Machine-learning estimates, not calculations

When Al(111) [Fm-3m] with a Ta2Ni(110) [I4/mcm] overlayer is calculated with estimated r2SCAN+rVV10, the ideal work of separation (W_sep) is 5.17 J/m2.
We ran estimated r2SCAN+rVV10 on a film of TiAl(101) on Mo-terminated SrMoO3(001) (remark: this method has passed no lab check, and failed one on pairs that react) and found that its separation work is 3.07 J/m2.
When CaWO4(001) [I41/a] with a Sr(0001) [P63/mmc] overlayer is calculated with estimated r2SCAN+rVV10 (remark: this method failed a lab check: work of separation), the ideal work of separation (W_sep) is 0.9 J/m2.
We ran estimated r2SCAN+rVV10 on Pd3Te2(010) [Cmcm] with an YCu5(10-10) [P6/mmm] overlayer and found that its ideal work of separation (W_sep) is 2.83 J/m2.